Properties predicted by machine learning for real and hypothetical materials

ML-hybrid DFT (HSE06) run on LiGaGe in F-43m, Ge on Ga's site (remark: further charges may be stable) finished: transition level ε(+1/0) measured from the VBM = 0.4 eV
ML-r2SCAN with HSE06 band edges run on Y2Mo3O12 in Pbcn, Zr on Y's site (remark: further charges may be stable) finished: transition level ε(+1/0) measured from the VBM = 4.4 eV